Machine-learning estimates, not calculations

η′-Cu₆Sn₅(110)/orthorhombic Nb₂B₃(111) junction
functional: surrogate r2SCAN+rVV10
work of separation: 2.75 J/m²